Estimates, from a fitted model

# ML-estimated unit-cell parameter a [Å]
LaNSb [I41md]: 4.978
CdZnAsF [P4/nmm, #129]: 4.042
Sn3Ga2CuI [I-4, #82]: 8.45
La2Zn2Ba4O9 [P-4n2, #118]: 7.69
TaSi [P213, #198]: 5.024
AgH2Sr2Br3O2 [I41/acd, #142]: 8.29
Gd4OsMg [F-43m]: 12.74
Ni2KBa3O9 [P63/mmc, #194]: 6.39
LaGa2SiRu2 [P4/mmm, #123]: 4.429
Nb3Ir0.02Os0.98 [Pm-3n, #223]: 5.108
MnBaSi [P4/nmm, #129]: 4.417
RuBi2Hf6 [P-62m, #189]: 7.75
KGe2Sb10Ir4 [Im-3, #204]: 9.82
EuMnSb2 [I4/mmm]: 4.273
MnTeTiC [Im-3m, #229]: 3.530
ZrLa3N3 [P63/m, #176]: 8.93